{"compound": "CdTe(001) covered by Gd", "method": "ML-r²SCAN", "specific interface energy γi [J m-2]": -2.01}
{"compound": "GaN(101̄0) covered by Zr₅Ge₃", "method": "ML-r²SCAN", "specific interface energy γi [J m-2]": 0.69}
{"compound": "BeTe(001) covered by Pd₂Si", "method": "ML-r²SCAN", "specific interface energy γi [J m-2]": 1.14}
{"compound": "RuAl on Si(111), with segregated As", "method": "ML-r²SCAN", "specific interface energy γi [J m-2]": 0.23}
{"compound": "4H-SiC(0001) covered by Ni₂In", "method": "ML-r²SCAN", "specific interface energy γi [J m-2]": 0.71}
{"compound": "InP(110) covered by TaAl₃", "method": "ML-r²SCAN", "specific interface energy γi [J m-2]": 1.15}
{"compound": "Si(110) covered by WNi₄", "method": "ML-r²SCAN", "specific interface energy γi [J m-2]": -0.56}
{"compound": "diamond(110) covered by LaIr₅", "method": "ML-r²SCAN", "specific interface energy γi [J m-2]": 3.72}
{"compound": "Si(001) covered by ScGe, with segregated Ga", "method": "ML-r²SCAN", "specific interface energy γi [J m-2]": 0.64}
{"compound": "ZnS(001) covered by NiGa", "method": "ML-r²SCAN", "specific interface energy γi [J m-2]": 1.04}
{"compound": "Si(110) covered by WB, with segregated Bi", "method": "ML-r²SCAN", "specific interface energy γi [J m-2]": 1.75}
{"compound": "Sc5Si3 on O-terminated diamond(001)", "method": "ML-r²SCAN", "specific interface energy γi [J m-2]": -5.45}
{"compound": "ZnS(001) covered by Rh₃Se₈", "method": "ML-r²SCAN", "specific interface energy γi [J m-2]": 0.94}
{"compound": "ZnO(0001̄) covered by TiCu₂Al", "method": "ML-r²SCAN", "specific interface energy γi [J m-2]": -1.92}
{"compound": "GaN(101̄0) covered by Yb₃Si₅", "method": "ML-r²SCAN", "specific interface energy γi [J m-2]": 0.93}
{"compound": "Si(001) covered by NbNi₃, with segregated B", "method": "ML-r²SCAN", "specific interface energy γi [J m-2]": 0.27}
{"compound": "In₂AsP(110) covered by HfOs", "method": "ML-r²SCAN", "specific interface energy γi [J m-2]": 0.66}
{"compound": "6H-SiC(0001̄) covered by Yb", "method": "ML-r²SCAN", "specific interface energy γi [J m-2]": 1.13}
{"compound": "AlN(0001̄) covered by Ag₃In", "method": "ML-r²SCAN", "specific interface energy γi [J m-2]": 1.80}
{"compound": "La3In on Si(111), with segregated Al", "method": "ML-r²SCAN", "specific interface energy γi [J m-2]": -0.79}
{"compound": "ZnTe(001) covered by YRh", "method": "ML-r²SCAN", "specific interface energy γi [J m-2]": -0.25}
{"compound": "AlAs(110) covered by Pd₂Si", "method": "ML-r²SCAN", "specific interface energy γi [J m-2]": 1.03}
{"compound": "Hf5Ge3 on Ge(111)", "method": "ML-r²SCAN", "specific interface energy γi [J m-2]": 0.84}
{"compound": "CdTe(001) covered by LaH₂", "method": "ML-r²SCAN", "specific interface energy γi [J m-2]": -1.08}
{"compound": "InP(001) covered by RuAl", "method": "ML-r²SCAN", "specific interface energy γi [J m-2]": 0.67}
{"compound": "AlGaSb₂(001) covered by TaMoN", "method": "ML-r²SCAN", "specific interface energy γi [J m-2]": 0.41}
{"compound": "LuSi on ZnTe(001)", "method": "ML-r²SCAN", "specific interface energy γi [J m-2]": 0.08}
{"compound": "F-terminated diamond(001) covered by Ni₂Si", "method": "ML-r²SCAN", "specific interface energy γi [J m-2]": -2.22}
{"compound": "NbZn3 on 6H-SiC(000-1)", "method": "ML-r²SCAN", "specific interface energy γi [J m-2]": 1.73}
{"compound": "Zr5Si3 on β-Ga2O3(100)", "method": "ML-r²SCAN", "specific interface energy γi [J m-2]": -2.19}
{"compound": "Cd₂SeTe(110) covered by AuPb₃", "method": "ML-r²SCAN", "specific interface energy γi [J m-2]": 0.33}
{"compound": "InAlAs₂(001) covered by TaPt₃", "method": "ML-r²SCAN", "specific interface energy γi [J m-2]": 0.88}